## Ba2ScAg5S6 (C2/m), Ba on Sc's site
ML-r²SCAN with HSE06 band edges results
remark: further charges may be stable
transition level above valence band (0/-1): 0.1 eV

## CaAlTaO5 (C2/c), V on Ta's site
ML-HSE06 results
remark: further charges may be stable
transition level above valence band (0/-1): 2.8 eV